Estimates, from a fitted model

# ML-estimated modulus of compression [GPa]; ML-estimated shear modulus [GPa]; ML-estimated enthalpy of formation [eV atom⁻¹]; ML-estimated melting point T_m [K]; ML-estimated atomic volume [Å³]
CaZn₇O₁₂ 138, 46.1, -1.48, 1370, 11.3
Nb₀.₂₆Mo₀.₇₄B₂ 278, 194, -0.48, 2714, 8.7
CsZr3 25.8, 13.3, 0.03, 1308, 35
LuGa₂ 82, 52, -0.63, 1547, 19.7
Sr(TlSi)₂ 49.3, 25.0, -0.17, 955, 26
K₄S₂₄ 11.9, 6.7, -0.37, 464, 26
Ba3MgO (Pm-3m) 25.4, 13.3, -1.18, 1052, 36
Co3Cr3C (Fd-3m) 243, 112, -0.07, 1552, 10.4
NdVTe₄ 41.2, 17.5, -0.85, 1323, 29
Ru85Si15 287, 125, -0.15, 1993, 13.4
rhombohedral GeSe₀.₀₅S₀.₉₅ (R3m, no. 160) 36.2, 21.5, -0.35, 860, 21
Mn₀.₉₈Mg₀.₀₀₂₅Co₀.₀₀₇₅Ca₀.₀₁CO₃ 112, 47.5, -1.85, 1320, 10.3
La3IO8 117, 48.8, -2.74, 2072, 15.1
CdIr₂Se₄ 102, 32.1, -0.46, 1526, 22
V0.21Cr0.79 199, 108, -0.01, 2021, 12.2
orthorhombic MoCu (Pnma, no. 62) 209, 87, 0.09, 1646, 13.7
Ni₅Sn₂ 162, 60, -0.23, 1329, 13.3
AgS₂Y 61, 22.5, -1.57, 1456, 23
Fe₀.₄₂Cr₀.₅Ti₁.₅S₄ 69, 41.1, -1.27, 1402, 17.7
CoAl₂Si₂O₈ 106, 53, -2.97, 1688, 12.5
RbYCr₂O₈ 47.6, 20.6, -2.33, 1270, 15.7
Zn₃₃CuRh₁₀ 128, 52, -0.35, 1238, 14.0
Rb₂SBr₆ 15.7, 7.7, -0.95, 800, 32
TiCo0.9Ni0.1O3 182, 75, -2.50, 1774, 10.3